Neither calculated nor measured, every value below is a machine-learned model's estimate of what the named method would find. Some random noise has been added.

The value we adopt for the ML-estimated r2SCAN separation energy per unit area (after relaxation, impurity kept on the side that minimizes the energy) of the V(110)/LiTaO₃(101̄0) stack with 6.4 N atoms per square nanometre between the layers (remark: not checked against measurements) is 1.4 J/m^2.
ML-estimated HSE06 puts the pair binding energy for neutral pair from neutral constituents (positive if bound) for the N–Zr complex (N$_{O}$–Zr$_{i}$) in α-quartz germania (P3$_1$21, No. 152) at 3.59 eV.
For the scandium–antimony complex (Scᵢ–Sb_Ge) in zinc-blende Si₀.₅Ge₀.₅ (F-43m, long-range-ordered alloy), the E_bind (positive means attraction) for neutral defects expected from ML-estimated HSE06 is 0.1 eV.
System: the Pd(001)/bixbyite-type In₂O₃(110) stack with 6.9 atoms/nm² of Si between the layers (remark: not checked against measurements); functional: ML-estimated r2SCAN; relaxed film-substrate work of separation: 2.0 J/m^2.
Next is a vanadium interstitial neighboring a C interstitial in zinc blende SiGe (ordered arrangement of the alloy atoms), where ML-estimated HSE06 puts the binding energy E_b (neutral pair from neutral constituents, energy cost of separating the pair) at 2.0 eV.
According to ML-estimated r2SCAN, the relaxed separation work (lower of the values for leaving the impurity on the film or on the substrate) for Ru(0001) on Sr-terminated SrSnO₃(010) with 12.3 Cr atoms per square nanometre where the two meet (remark: not checked against measurements) equals 1.5 J/m^2.
ML-estimated HSE06 predicts the full dissociation energy (cost of separating the cluster into a vacancy and individual dopants, all neutral) for the vacancy-centred Sn2In2V cluster in Si-I to be 5.3 eV.
In the ML-estimated HSE06 description of interstitial F next to interstitial W in CaF2 (Fm-3m), the binding energy (positive if they attract) (between neutral defects) is about 6.4 eV.
The table lists the ML-estimated r2SCAN segregation energy (final minus initial energy as the dopant leaves the semiconductor interior for the best interface site) for a single Nb interstitial at the junction of Sr and Si(110) (remark: an idealized interface) as -1.5 eV.
We report the ML-estimated r2SCAN segregation energy (energy change on moving the dopant from inside the semiconductor to its most stable interface site) for CaGe on SiGe(100) with a single In atom replacing Si at the interface (remark: an idealized interface) as -0.81 eV.
Estimated E_b (neutral pair from neutral constituents, positive = bound) for bismuth on the gallium site next to a ruthenium interstitial defect (Bi_Ga–Ru_i) in alpha-GaN (ML-estimated HSE06): about 0.56 eV.
Property: capture energy (drop in energy on adding one neutral interstitial to the neutral cluster); system: the Mn_i defect bound to a vacant site bordered by two S in substitutional positions in diamond-cubic Ge; ML-estimated HSE06 value: 2.9 eV.
